Estimates, from a fitted model

# ML-estimated Young's modulus [GPa]
zirconium yttrium oxide (Zr0.86Y0.14O1.926): 215
intermetallic Ti0.75In0.25: 128
manganese vanadium bismuth carbide (MnV4Bi4C): 89
hafnium lutetium oxide (Hf2Lu2O7): 245
Zr0.95Y0.05O1.926 (Fm-3m): 245
MoGeHf: 253
niobium zirconium cobalt antimonide (Nb0.486Zr0.054Co0.3Sb0.16) (R-3m): 211
intermetallic PrV2: 49.9